Surrogate-model predictions

estimated r2SCAN+rVV10 predicts that the I4mm Pb2ZrTiO6 (110) [perovskite (100)]/Fm-3m RbF (100) interface has a work of separation of 1.61 J/m².
estimated r2SCAN+rVV10 gives the Im-3m Na (100)/P63/mmc Ru2B3 (10-10) interface a work of separation of 1.57 J/m².